Machine-learning estimates, not calculations

[ML-HSE06 hybrid DFT] HfO2 [Pca21], Ti on Hf's site next to interstitial Mn: binding energy (positive if they attract) (Fermi level at the host's own trapped hole's level) = 0.58 eV
[ML-estimated HSE06 hybrid DFT] baddeleyite (ZrO2), pair made of an arsenic substitutional on zirconium and a chlorine substitutional on oxygen (As_Zr–Cl_O): binding energy (positive if they attract) (between neutral defects) = 2.98 eV
[estimated HSE06 hybrid DFT] 4H-SiC [P6_3mc], pair made of a silver substitutional on carbon and hydrogen at an interstitial site (Ag_C–H_i): binding energy (positive if they attract) (Ag_C(0) + H_i(+1) → Ag_C–H_i(+1)) = 1.54 eV
[ML-HSE06 hybrid DFT] ZnTe [F-43m], pair made of a magnesium substitutional on zinc and copper at an interstitial site (Mg_Zn–Cu_i): binding energy (positive if they attract) (Mg_Zn(0) + Cu_i(+1) → Mg_Zn–Cu_i(+1)) = 0.15 eV
[ML-HSE06 hybrid DFT] zinc blende InP, pair made of an arsenic substitutional on indium and hydrogen at an interstitial site (As_In–H_i): binding energy (positive if they attract) (As_In(0) + H_i(+1) → As_In–H_i(+1)) = 1.25 eV
[ML-HSE06 hybrid DFT] hexagonal BN, pair made of a carbon substitutional on boron and a phosphorus substitutional on nitrogen (C_B–P_N): binding energy (positive if they attract) (C_B(+1) + P_N(0) → C_B–P_N(+1)) = 1.05 eV
[ML-HSE06 hybrid DFT] diamond cubic Si [Fd-3m], pair made of substitutional barium and substitutional germanium (Ba_Si–Ge_Si): binding energy (positive if they attract) (Ba_Si(-1) + Ge_Si(0) → Ba_Si–Ge_Si(-1)) = 0.24 eV
[estimated HSE06 hybrid DFT] tetragonal SrTiO3 [I4/mcm], pair made of a chlorine substitutional on oxygen and a magnesium substitutional on titanium (Cl_O–Mg_Ti): binding energy (positive if they attract) (Fermi level at mid-gap) = 0.26 eV
[estimated HSE06 hybrid DFT] monoclinic Ga2O3, pair made of a boron substitutional on gallium and a carbon substitutional on oxygen (B_Ga–C_O): binding energy (positive if they attract) (B_Ga(0) + C_O(-2) → B_Ga–C_O(-2)) = 0.22 eV
[ML-HSE06 hybrid DFT] alpha-SnO, pair made of a lutetium substitutional on tin and fluorine at an interstitial site (Lu_Sn–F_i): binding energy (positive if they attract) (Lu_Sn(-1) + F_i(-1) → Lu_Sn–F_i(-2)) = 0.17 eV
[ML-predicted HSE06 hybrid DFT] bixbyite In2O3 [Ia-3], S on O's site next to Sr on In's site: binding energy (positive if they attract) (S_O(0) + Sr_In(-1) → S_O–Sr_In(-1)) = 0.02 eV
[ML-predicted HSE06 hybrid DFT] A-type La2O3, pair made of a sulfur substitutional on oxygen and a silicon substitutional on oxygen (S_O–Si_O): binding energy (positive if they attract) (Fermi level at mid-gap) = 1.24 eV
[ML-predicted HSE06 hybrid DFT] wurtzite GaN [P6_3mc], pair made of a carbon substitutional on gallium and a fluorine substitutional on nitrogen (C_Ga–F_N): binding energy (positive if they attract) (between neutral defects) = 2.12 eV
[ML-predicted HSE06 hybrid DFT] wurtzite ZnO, pair made of a gallium substitutional on oxygen and a tin substitutional on zinc (Ga_O–Sn_Zn): binding energy (positive if they attract) (Ga_O(-1) + Sn_Zn(+2) → Ga_O–Sn_Zn(+1)) = 1.88 eV
[ML-HSE06 hybrid DFT] 2H-WSe2 [P63/mmc], Ba on W's site next to interstitial O: binding energy (positive if they attract) (Ba_W(-3) + O_i(0) → Ba_W–O_i(-3)) = 0.51 eV
[ML-predicted HSE06 hybrid DFT] 2H-AlN, pair made of iron at an interstitial site and lithium at an interstitial site (Fe_i–Li_i): binding energy (positive if they attract) (Fe_i(0) + Li_i(-1) → Fe_i–Li_i(-1)) = 0.85 eV
[estimated HSE06 hybrid DFT] cubic Y2O3 [Ia-3], pair made of a tellurium substitutional on oxygen and lithium at an interstitial site (Te_O–Li_i): binding energy (positive if they attract) (between neutral defects) = 0.47 eV
[surrogate HSE06 hybrid DFT] diamond-cubic Ge, pair made of substitutional phosphorus and nitrogen at an interstitial site (P_Ge–N_i): binding energy (positive if they attract) (P_Ge(+1) + N_i(-1) → P_Ge–N_i(0)) = 0.91 eV
[ML-estimated HSE06 hybrid DFT] sinoite (Si2N2O), pair made of an oxygen antisite on the silicon site and nickel at an interstitial site (O_Si–Ni_i): binding energy (positive if they attract) (O_Si(0) + Ni_i(+1) → O_Si–Ni_i(+1)) = 1.68 eV
[surrogate HSE06 hybrid DFT] zinc-blende GaSb [F-43m], Al on Ga's site next to B on Ga's site: binding energy (positive if they attract) (Fermi level at the valence band's top) = 0 eV
[ML-estimated HSE06 hybrid DFT] HfZrO4 [Pc], Zn on Hf's site next to a vacancy of O, an ordered alloy: binding energy (positive if they attract) (Fermi level at the host's own trapped hole's level) = 1.09 eV
[ML-HSE06 hybrid DFT] α-Al2O3 [R-3c], W on Al's site next to interstitial Mn: binding energy (positive if they attract) (W_Al(+2) + Mn_i(+2) → W_Al–Mn_i(+4)) = -1.08 eV
[surrogate HSE06 hybrid DFT] diamond (C), pair made of a carbon vacancy and sodium at an interstitial site (V_C–Na_i): binding energy (positive if they attract) (v_C(-2) + Na_i(+1) + e⁻ → v_C–Na_i(-2)) = 6.68 eV
[ML-HSE06 hybrid DFT] HfSiO4 [I4_1/amd], pair made of a silver substitutional on silicon and a zirconium substitutional on hafnium (Ag_Si–Zr_Hf): binding energy (positive if they attract) (between neutral defects) = 0.23 eV
[ML-predicted HSE06 hybrid DFT] zinc blende AlAs, pair made of a chlorine substitutional on arsenic and an aluminum interstitial (Cl_As–Al_i): binding energy (positive if they attract) (Fermi level at the valence band's top) = -1.94 eV
[ML-HSE06 hybrid DFT] C-type Sc2O3, Na on Sc's site next to interstitial C: binding energy (positive if they attract) (Na_Sc(-2) + C_i(+4) → Na_Sc–C_i(+2)) = 3.23 eV
[ML-estimated HSE06 hybrid DFT] InGaZnO4 [P2/m], pair made of an yttrium substitutional on indium and a zinc antisite on the indium site (Y_In–Zn_In), chemically ordered alloy: binding energy (positive if they attract) (between neutral defects) = 0.13 eV
[ML-HSE06 hybrid DFT] rutile GeO2, pair made of a carbon substitutional on oxygen and chlorine at an interstitial site (C_O–Cl_i): binding energy (positive if they attract) (Fermi level at the conduction band's bottom) = 1.38 eV
[estimated HSE06 hybrid DFT] cassiterite (SnO2), pair made of a hafnium substitutional on tin and a tin monovacancy (Hf_Sn–V_Sn): binding energy (positive if they attract) (Fermi level at the valence band's top) = 1.83 eV
[ML-estimated HSE06 hybrid DFT] β-Si3N4, pair made of a niobium substitutional on silicon and a nitrogen monovacancy (Nb_Si–V_N): binding energy (positive if they attract) (Nb_Si(-1) + v_N(-1) → Nb_Si–v_N(-2)) = 2.96 eV
[ML-predicted HSE06 hybrid DFT] 2H-WS2 [P6_3/mmc], pair made of a molybdenum substitutional on tungsten and a titanium substitutional on tungsten (Mo_W–Ti_W): binding energy (positive if they attract) (Mo_W(0) + Ti_W(-2) → Mo_W–Ti_W(-2)) = -0.19 eV
[estimated HSE06 hybrid DFT] zinc blende ZnSe, pair made of a carbon substitutional on selenium and a calcium substitutional on zinc (C_Se–Ca_Zn): binding energy (positive if they attract) (C_Se(+2) + Ca_Zn(0) → C_Se–Ca_Zn(+2)) = 0.62 eV